# Predictions of a model fitted to DFT for materials that may not exist

ML-r2SCAN with HSE06 band edges predicts that the Se_Cl defect in Li₂MgCl₄ (space group Cmmm) (in the growth that favours it most) (remark: further charges may be stable) has a formation energy in the +1 charge state with the Fermi level at the valence band maximum of -0.24 eV.